# A fitted model's guesses for real and hypothetical materials (not calculations)

SrHf₃C₂N₂ in R3̄m was studied in ML-DFT (r2SCAN), where its DOS at the Fermi level equals 0.079 per eV per atom.

Within ML-r2SCAN+U, Mg4Yb3O10 in I4/mmm is found to have a ratio of bulk modulus to shear modulus of 2.06.

Within ML-r2SCAN+rVV10 shifted to the HSE06 gap, Ca₅TaSb₂S₄F₁₃ in P4/nmm is found to have a static electronic birefringence of 0.40.

Within ML-DFT (r2SCAN), Pt2AgAu9 in P4/mmm is found to have an ε2^inter(1 eV) of 17.2.